Surrogate-model predictions

cubic BaO(100) with a tetragonal Ni2B(101) overlayer by estimated r²SCAN+rVV10 (remark: this method failed a lab check: work of separation) → work of separation W_sep 1.44 J/m²
Y(0001) on BaWO4(101) (scheelite structure) by estimated r²SCAN+rVV10 (remark: this method failed a lab check: a work of adhesion's change between two substrates) → work of separation W_sep 0.99 J/m²
cubic AlSb(111)A with a cubic RuTe2(111) overlayer by estimated r²SCAN+rVV10 → work of separation W_sep 1.64 J/m²
I-42d AgAlS2(101) on F-43m ZnTe(110) by estimated r²SCAN+rVV10 → work of separation W_sep 0.6 J/m²
cubic LiGa(110) with a cubic Cr(110) overlayer by estimated r²SCAN+rVV10 → work of separation W_sep 3 J/m²
HfO2(110) [Pca21] with an orthorhombic Rh2S3(010) overlayer by estimated r²SCAN+rVV10 → work of separation W_sep 1.23 J/m²
cubic KMgF3(100) with a hexagonal RhTe(10-10) overlayer by estimated r²SCAN+rVV10 (remark: this method failed a lab check: work of separation) → work of separation W_sep 0.22 J/m²
orthorhombic RuAs2(010) with a cubic Ag(111) overlayer by estimated r²SCAN+rVV10 (remark: this method failed a lab check: work of separation) → work of separation W_sep 1.6 J/m²
Pm-3m TbHg(111) on I-42m Cu2CdSnTe4(001) by estimated r²SCAN+rVV10 (remark: this method failed a lab check: work of separation) → work of separation W_sep 2.25 J/m²
monoclinic ZnAs2(100) with a tetragonal FePt(001) overlayer by estimated r²SCAN+rVV10 (remark: this method failed a lab check: work of separation) → work of separation W_sep 2.27 J/m²
tetragonal AgAuF4(100) with a tetragonal K2MgH4(001) overlayer by estimated r²SCAN+rVV10 → work of separation W_sep 0.8 J/m²
cubic BP(111)A with a hexagonal Pm(0001) overlayer by estimated r²SCAN+rVV10 (remark: this method failed a lab check: work of separation) → work of separation W_sep 3.36 J/m²
hexagonal TiB2(10-12) with a tetragonal TaMoN(001) overlayer by estimated r²SCAN+rVV10 → work of separation W_sep 3.18 J/m²
hexagonal AlN(10-10) with a tetragonal Ba4As2O(001) overlayer by estimated r²SCAN+rVV10 → work of separation W_sep 1.6 J/m²
cubic ThRh3(110) with a tetragonal Nb5Si3(110) overlayer by estimated r²SCAN+rVV10 → work of separation W_sep 5.01 J/m²
orthorhombic PtSi(100) with a tetragonal TaO2(110) overlayer by estimated r²SCAN+rVV10 → work of separation W_sep 1.68 J/m²
cubic CsPbCl3(110) with an orthorhombic LaRhO3(100) overlayer by estimated r²SCAN+rVV10 → work of separation W_sep 1.09 J/m²
rhombohedral AgScO2(01-12) with a cubic Rb2O(110) overlayer by estimated r²SCAN+rVV10 → work of separation W_sep 1 J/m²
cubic Fe3Si(110) with a cubic Pt(110) overlayer by estimated r²SCAN+rVV10 → work of separation W_sep 5.04 J/m²
rhombohedral KLaTe2(0001) with a trigonal Nd2O2Se(0001) overlayer by estimated r²SCAN+rVV10 → work of separation W_sep 0.21 J/m²
orthorhombic Ir3Si4(100) with a tetragonal Mo2N(001) overlayer by estimated r²SCAN+rVV10 → work of separation W_sep 3 J/m²
orthorhombic GdGaO3(001) with a rhombohedral NaLuS2(10-14) overlayer by estimated r²SCAN+rVV10 → work of separation W_sep 1.09 J/m²
hexagonal Hf3Al3C5(0001) with a tetragonal Ba2Nb5O9(001) overlayer by estimated r²SCAN+rVV10 → work of separation W_sep 2.13 J/m²
cubic Mo(111) with a cubic ZrN(100) overlayer by estimated r²SCAN+rVV10 → work of separation W_sep 2.91 J/m²